Crystal; Space group; Method; Vibrational free energy (298 K) [meV/atom]
Ag₂Ra₂Sb₂As₄O₁₉; P312, No. 149; ML-r2SCAN; 34
AlAgGeS₄; P2₁/c, No. 14; ML-r²SCAN+rVV10; -6
Y2OS2; P21/c; ML-r2SCAN; 6
CuLaCaS₃; P-3, No. 147; ML-r2SCAN; -18
low-temperature tetragonal NiPr₂O₄; -; ML-r²SCAN+U; 19
Co₅Ta₂Pr₄Sr₂O₂₂; R3m, No. 160; ML-r²SCAN+U; 36
A-site-ordered spinel Cr₄InLiS₈; -; ML-r2SCAN; 13
CrGa₂MnO₈; Cmmm, No. 65; ML-r²SCAN+U; 57
CdK₆P₂Te; R-3m, No. 166; ML-r2SCAN; -57
SrGeSe2; Pmc21; ML-r²SCAN+rVV10; -44
Ru₄Cu₃YO₁₂; Im-3, No. 204; ML-r²SCAN+U; 40
LaO₄N; Pcca, No. 54; ML-r²SCAN+rVV10; 58
PtNa₂O₃; C2/m, No. 12; ML-r2SCAN; 38
La₃Si₂O₈Br; Pnma, No. 62; ML-r2SCAN; 39
SnSrGe₂O₇; C2, No. 5; ML-r2SCAN; 42
Sc₂SrBa₂O₆; I4/mmm, No. 139; ML-r2SCAN; 15
Ca₃Si₂O₉H₄; P6₃cm, No. 185; ML-r²SCAN+rVV10; 110
InPbSe₂; R3m, No. 160; ML-r²SCAN+rVV10; -73
AlNbO(PO4); P63/mmc; ML-r²SCAN+U; 71
KSc(CO3)2; C2/c; ML-r2SCAN; 73
AlBaGeH; P3m1, No. 156; ML-r2SCAN; 27
MoAc₂K₂Cl₅O₄; Cmm2, No. 35; ML-r2SCAN; -15
Sn₁₂Ti₃TeO₃₂; Fmmm, No. 69; ML-r2SCAN; 46
V₃P₂; P2₁2₁2, No. 18; ML-r2SCAN; 24
Fe2CoSiO5; C2/m; ML-r²SCAN+U; 49
Br2O5; C2; ML-r²SCAN+rVV10; 24
Gd2Zn2O5; Pm; ML-r2SCAN; 17
Rh₂PtNi₂Tb; I-42m, No. 121; ML-r2SCAN; -31
Zn4CdCu2Hg2S9; Cmc21; ML-r²SCAN+rVV10; -22
Hg₂GaIn₃GeTe₉; I-4, No. 82; ML-r²SCAN+rVV10; -71
YGaFe3Cu2S8; P3m1; ML-r2SCAN; -7
IrSr₂S₄; I4₁/acd, No. 142; ML-r2SCAN; -19